# Values estimated by a neural network for possibly hypothetical materials (not calculations)

Within ML-r²SCAN, Y2MgZrO6 in P21/c (remark: without LO-TO splitting) is found to have a highest-frequency Γ mode without LO–TO splitting of 679 cm^-1.
La$_2$O$_4$Ra in #4 was studied in ML-HSE06 (remark: without LO-TO splitting), where its highest-frequency Γ mode without LO–TO splitting equals 547 cm^-1.